# Output of a DFT surrogate (not calculations)

* Ag$_{4}$CdP$_{12}$ in No. 14, aluminum incorporated on the phosphorus sublattice: ML-r2SCAN with HSE06 band edges (remark: further charges may be stable) (+1/0) level relative to the valence band maximum 0.16 eV
* Ga5C3N in P63/mmc, Ni on Ga's site: ML-r2SCAN with HSE06 band edges (remark: further charges may be stable) (+1/0) level relative to the valence band maximum 0.43 eV